Surrogate-model predictions

Formula & System & Method & Remark & Transition level above valence band (+1/0) [eV] \\
\hline
theta-Al2O3 & 1NN complex of substitutional Mg on the Al site with the Sc_Al substitutional defect & ML-HSE06 & shallow levels aren't counted & 0.19 \\